# Properties predicted by machine learning

Task: estimate the ML-r²SCAN result for the (110) facet of cubic MnCu3 intermetallic (space group Pm-3m).
Answer: surface energy 1.70 J/m²

Q: What does ML-r²SCAN give for the tetragonal Ba16PbMg7Ge8O32(102) surface (space group I-4)?
A: The surface energy is 0.69 J/m².

Q: What does ML-r²SCAN give for cubic cerium yttrium hydride CeY2H6 (space group Fm-3m)?
A: The shear modulus is 46.9 GPa.

Task: estimate the ML-r2SCAN+rVV10 result for monoclinic Y(SbCl6)Cl2 (space group P2_1/m).
Answer: hole mass 5.3 m_e

Q: What does ML-r²SCAN give for tetragonal HgGa2SiAs4 (space group I-4)?
A: The formation energy is -0.22 eV per atom.

Task: estimate the ML-r²SCAN result for the rhombohedral magnesium aluminum selenide Mg3Al2Se6(01-15) surface (space group R3).
Answer: surface energy 0.51 J/m²

Q: What does ML-r2SCANh give for trigonal zinc calcium nitride ZnCa2N2 (space group P-3m1)?
A: The formation energy is -0.80 eV per atom.

Task: estimate the ML-r2SCAN+rVV10 result for the cubic Y4Sb3P(331) surface (space group P-43m).
Answer: surface energy 0.97 J/m²

Task: estimate the ML-r2SCAN+rVV10 result for the Cu (111)–VB (101) interface (remark: this method failed a lab check).
Answer: work of separation 3.58 J/m²

Q: What does ML-r2SCAN+rVV10 with HSE06 band edges give for Fm-3m TaN(100) on I4/mcm TlInTe2(211) (remark: this method failed a lab check)?
A: The electron barrier is 0.08 eV.

Q: What does ML-r²SCAN give for the monoclinic lithium iridium oxide LiIrO4(11-2) surface (space group P2_1/c)?
A: The surface energy is 0.65 J/m².

Task: estimate the ML-r2SCAN+rVV10 with HSE06 band edges result for Cl on S's site in InSbS (space group C2/m) (in the growth that favours it most) (remark: further charges may be stable).
Answer: formation energy with Fermi level in mid gap 0.73 eV